Q: What does ML-HSE06+SOC give for the InAs/GaPSb (93.75% Sb) heterojunction grown on In₀.₇₅Al₀.₂₅As(001) (remark: this method failed a lab check)?
A: The electron barrier from the first layer into the second layer is 0.95 eV.

Q: What does ML-HSE06+SOC give for CdS0.75Te0.25/AlAs0.125Sb0.875 on Al0.5625Ga0.4375Sb(001) (remark: this method failed a lab check)?
A: The electron barrier from the first layer into the second layer is 1.10 eV.

Q: What does ML-HSE06+SOC give for In0.6875Ga0.3125As0.75P0.25/MgS0.1875Se0.8125 on InAs0.75P0.25(001) (remark: this method failed a lab check)?
A: The electron barrier from the first layer into the second layer is 1.19 eV.

Task: estimate the ML-HSE06+SOC result for the GaSb/InGaSb (6.25% In) heterojunction grown on MgTe(001) (remark: this method failed a lab check).
Answer: electron barrier from the first layer into the second layer -0.04 eV

Task: estimate the ML-HSE06+SOC result for the InGaAs (6.25% In)/GaAs heterojunction grown on Zn₀.₅Mg₀.₅Se(110) (remark: this method failed a lab check).
Answer: electron barrier from the first layer into the second layer 0.07 eV

Task: estimate the ML-HSE06+SOC result for In0.25Al0.75N/In0.0625Al0.9375N on Al0.25Ga0.75N(0001) (remark: this method failed a lab check).
Answer: electron barrier from the first layer into the second layer 0.98 eV

Task: estimate the ML-HSE06+SOC result for the InAs/In₀.₅Ga₀.₅As₀.₈₇₅Sb₀.₁₂₅ heterojunction grown on GaAs(001) (remark: this method failed a lab check).
Answer: electron barrier from the first layer into the second layer 0.26 eV

Task: estimate the ML-HSE06+SOC result for the In₀.₃₁₂₅Al₀.₆₈₇₅As₀.₆₈₇₅P₀.₃₁₂₅/AlAsSb (18.75% Sb) heterojunction grown on InP(001) (remark: this method failed a lab check).
Answer: electron barrier from the first layer into the second layer -0.06 eV

Q: What does ML-HSE06+SOC give for the GaSb/ZnCdS (31.25% Zn) heterojunction grown on GaSb(001) (remark: this method failed a lab check)?
A: The electron barrier from the first layer into the second layer is -0.49 eV.

Q: What does ML-HSE06+SOC give for the InAs/InAlAs (68.75% In) heterojunction grown on ZnTe(001) (remark: this method failed a lab check)?
A: The electron barrier from the first layer into the second layer is 0.41 eV.

Task: estimate the ML-HSE06+SOC result for the ZnCdSe (31.25% Zn)/InP heterojunction grown on InP(001) (remark: this method failed a lab check).
Answer: electron barrier from the first layer into the second layer 0.16 eV

Q: What does ML-HSE06+SOC give for the SiSn (6.25% Sn)/AlAsP (43.75% P) heterojunction grown on Si₀.₄₃₇₅Ge₀.₅₆₂₅(001) (remark: this method failed a lab check)?
A: The electron barrier from the first layer into the second layer is 0.22 eV.

Q: What does ML-HSE06+SOC give for the In₀.₁₈₇₅Al₀.₀₆₂₅Ga₀.₇₅As/AlAs heterojunction grown on AlAs₀.₄₃₇₅P₀.₅₆₂₅(001) (remark: this method failed a lab check)?
A: The electron barrier from the first layer into the second layer is -0.02 eV.

Q: What does ML-HSE06+SOC give for the MgSe/GaAs heterojunction grown on Si(001) (remark: this method failed a lab check)?
A: The electron barrier from the first layer into the second layer is -0.13 eV.

Task: estimate the ML-HSE06+SOC result for the HgCdSe (56.25% Hg)/In₀.₂₅Ga₀.₇₅As₀.₃₁₂₅Sb₀.₆₈₇₅ heterojunction grown on InP(001) (remark: this method failed a lab check).
Answer: electron barrier from the first layer into the second layer 0.96 eV

Q: What does ML-HSE06+SOC give for In0.5Ga0.5As0.0625Sb0.9375/Hg0.4375Cd0.4375Mg0.125S0.6875Se0.125Te0.1875 on InP(001) (remark: this method failed a lab check)?
A: The electron barrier from the first layer into the second layer is -0.75 eV.